ML-r2SCAN gives the (0 1 0) surface plane of GaZn2F7 (space group #2) (from the bulk band edges) a VBM depth below vacuum of 9.39 eV.
ML-r2SCAN predicts that the (001) surface of SrPd2F8 (space group C2/m) (from the bulk band edges) has a VBM depth below vacuum of 8.39 eV.